Approximate values from a learned model for possibly hypothetical materials (not first-principles results)

ML-r2SCAN meta-GGA gives La5Al3Zn9Co2Rh6 in R-3 a predicted energy band gap of 0.0 eV.
ML-r²SCAN and r²SCAN+rVV10 predicts that Mg5MnSe6 in C2/m has an εs of 17.
ML-r²SCAN with HSE06 band edges gives a Sb antisite on the Se site (Sb_Se) in Ba13La5ZnSb3Se17 in No. 5 (optimal growth conditions for forming the defect) (remark: further charges may be stable) a formation energy with the Fermi level at midgap of 0.6 eV.
ML-r2SCAN meta-GGA gives amorphous Zr50Co21B21Hf8 (remark: a learned potential made the glass) a volumetric mass density of 7.5 g/cm3.
ML-r2SCAN meta-GGA predicts that TaIrPt2O7 in No. 31 has an E_form of -1.4 eV per atom.
ML-r2SCAN meta-GGA predicts that TaRh6Pt2 in No. 12 has a room-temperature resistivity of 26 μΩ·cm.
ML-HSE06 hybrid DFT gives Ti on Hf's site in HfTiSe4 in P-1 (remark: further charges may be stable) an E(-1/0) - E_VBM of 0.9 eV.
ML-r²SCAN with HSE06 band edges predicts that a C atom occupying a N lattice site (C_N) in ZnAlON in No. 26 (remark: further charges may be stable) has an E(-1/0) - E_VBM of 1.8 eV.